Output of a DFT surrogate for known or invented materials

## Y₃TlS₆ [#36]
ML-HSE06 hybrid DFT results
optical dielectric constant: 6.26

## RaZrOF₄ [#29]
ML-HSE06 hybrid DFT results
optical dielectric constant: 2.67